Neural-network predictions for real and hypothetical materials:

monolayer WSSe (S side down) supported on Zn(0001) by ML-r2SCAN+rVV10 -> unrelaxed work of separation 0.45 J/m²
monolayer GaTe on NiTe2 by ML-r2SCAN+rVV10 -> unrelaxed work of separation 0.25 J/m²